| compound | symmetry | theory | Debye temperature [K] |
|---|---|---|---|
| LaCaPt2Sn2 | P-3m1 | ML-r²SCAN | 213 |